Estimates, from a fitted model

For each compound: ML-estimated coefficient of linear thermal expansion [ppm/°C]; ML-estimated formation enthalpy [eV atom⁻¹]; ML-estimated bulk modulus K [GPa]
GaNO₄ (P3₁21), 19.4 -0.97 25.9
IrO₃ (iridium oxide), 7.9 -0.60 129
CsGe₃Br₁₃, 31.8 -0.91 9.0
Bi₄CdCaS₃O₅, 15.0 -1.28 59
Mn₂Os₂O₇ (manganese osmium oxide), 6.0 -1.49 174
intermetallic Al₁₃Ce, 16.3 -0.17 81
Ag₀.₇₇₇₆Ce₃Cs₀.₀₃₂₄S₇Sn, 11.5 -1.76 60
Al₀.₈₉Sc₀.₁₁N (aluminum scandium nitride), 4.6 -1.67 190
Li₅Sb₃ (lithium antimonide), 26.8 -0.56 29.5
intermetallic Zr₀.₉₆Sc₀.₀₄, 6.8 -0.07 91
NiEuAsO, 15.4 -1.68 70
TaB₁.₈₀₄₈Ga₀.₁₁₅₂, 6.9 -0.62 307
K₃AlSi₂SnO₉, 12.1 -2.74 69
Bi6W2O15 (Pnma), 8.6 -1.63 70
Zn0.7Cu1.3, 18.8 -0.11 124
LiSb₁₂ (lithium antimonide), 16.4 -0.07 36.1
KSrAlF₆ (potassium strontium aluminum fluoride), 19.3 -3.87 49.5
LaCu₄B₃O₁₀, 9.2 -2.04 100
BrF, 45.7 -0.58 9.6
Zr₂BSe, 8.2 -1.25 140
NaGaS₂ (sodium gallium sulfide), 16.4 -1.18 36.0
Rb₂Na₃MnF₉ (rubidium sodium manganese fluoride), 26.0 -2.92 36.4
Zr0.8P0.2, 8.8 -0.79 121
MgZrO₃ (magnesium zirconium oxide), 8.3 -3.52 161
Y₃Co₂N₅ (yttrium cobalt nitride), 9.6 -1.16 153
Ga₂SiO₅, 7.0 -2.61 147
SiMoPd₅, 11.1 -0.38 201
TbY₃O₆ (terbium yttrium oxide), 8.5 -3.92 146
intermetallic Ni₀.₇₄Rh₀.₂₆, 11.6 -0.02 202
AlBO₂.₅S₀.₅, 4.9 -2.74 90
Au2S3, 15.8 0.00 30.5
Fe0.9934Ti0.0018Mn0.0028S0.9218Te0.0802, 15.9 -0.51 59